Estimates, from a fitted model

Columns: ML-estimated second-order elastic constant C44 [GPa]; ML-estimated temperature of fusion [K]; ML-estimated hardness H [GPa]; ML-estimated atomic volume Ω [Å³ per atom]; ML-estimated energy of formation [eV/atom]
ErCrNi4, 72, 1553, 4.84, 13.54, -0.26
Al0.88Pt3.12, 105, 1784, 3.24, 14.56, -0.68
PbMg0.2Nb0.8O3, 57, 1408, 5.0, 13.63, -2.29
Ag0.97Au0.03, 46.2, 1194, 1.31, 17.07, 0.00
TaTiV, 39.1, 1881, 3.94, 16.69, -0.03
Ti0.4Li0.6, 18.3, 822, 0.88, 18.82, 0.07
FeAl2 (P6/mmm), 79, 1492, 6.9, 13.21, -0.28
YbHO2, 51, 1686, 7.0, 10.54, -2.79
ScAsO4, 78, 1714, 8.8, 11.30, -2.58
Sr2Nd0.84Mn0.16RuO6, 59, 1997, 7.9, 13.76, -2.64
Ca2CuMgO3S, 56, 1697, 4.73, 13.76, -2.47
N0.67Pd0.33, 47.6, 1070, 11.8, 10.27, 0.36
ErMgCo4, 57, 1484, 3.94, 14.55, -0.21
Zn0.74Fe0.18Mg0.08Al1.592Ga0.398O4, 130, 1946, 12.5, 9.70, -2.88
Cu0.92Au0.08, 74, 1264, 3.35, 12.20, -0.02
TlSrF3, 15.8, 1026, 1.38, 19.28, -3.13
Tb0.8Yb0.2, 23.7, 1290, 0.499, 35.1, -0.02
Rb2SeI6, 8.0, 686, 0.64, 41.1, -0.72
Zn2Si, 53, 991, 6.0, 17.36, -0.06
Cd13Sb11, 14.2, 702, 1.42, 28.9, -0.06
Y3Co29Ge4S10, 79, 1435, 7.2, 13.02, -0.49
LuB2Co2C, 60, 1926, 11.5, 10.46, -0.49
EuTi0.74Nb0.26O3, 97, 2083, 9.7, 12.28, -3.40
Al0.16Si0.64Co6.32W0.88, 138, 1555, 6.5, 11.39, -0.13
K0.2Ba0.8, 6.6, 812, 0.376, 65.3, 0.00
Dy2Ti1.97P0.03O7, 98, 2124, 11.6, 11.73, -3.63
Ni3S, 60, 1232, 3.62, 11.89, -0.30
KCsF2, 9.3, 1007, 0.401, 22.5, -2.92
Ba0.0243Ca0.0567Mg0.069Al1.9Fe2.925Ge3O12, 88, 1662, 12.5, 10.13, -2.25
Ba0.9Fe0.1O, 31.0, 1684, 4.20, 20.3, -2.72
Mg0.92S0.08, 22.7, 913, 1.36, 22.5, -0.22
Ge4As, 33.4, 751, 4.84, 22.2, 0.01